Calculated results with some random noise added

Formula	Symmetry	System	Theory	Remark	Result
diamond cubic Si	Fd-3m	N at a site normally held by Si immediately neighbouring the Al_Si substitutional defect	approximate HSE06	-	energy lowering upon pairing, Al_Si(-1) + N_Si(0) → Al_Si–N_Si(-1) 0.93 eV
monoclinic HfO2	P21/c	Lu replacing a Hf atom next to a Si atom occupying a Hf site	approximate HSE06	the host may rearrange around Lu_Hf–Si_Hf(+1)	binding energy for Lu_Hf(0) + Si_Hf(+1) → Lu_Hf–Si_Hf(+1) 0.81 eV